Properties predicted by machine learning

| Formula | Symmetry | Method | Predicted band-gap energy [eV] |
|---|---|---|---|
| Sn$_3$Pt$_2$Br$_7$F$_{13}$ | #4 | ML-HSE06 | 2.61 |
| PdIn$_2$SiSe$_6$ | #164 | ML-HSE06 | 0.45 |
| Sr$_2$P$_2$O$_7$ | #12 | ML-HSE06 | 6.64 |
| AlAsSe | #2 | ML-HSEsol | 1.55 |
| Sr$_2$Si$_5$N$_8$ | #31 | ML-evGW0 | 5.36 |
| Ge$_2$In$_2$TeSe$_4$ | #164 | ML-HSE06+D3 | 0.62 |
| Cs$_2$KBiO$_3$ | #62 | ML-HSE06 | 4.06 |
| LiSiS2 | R-3m | ML-HSE06 | 2.18 |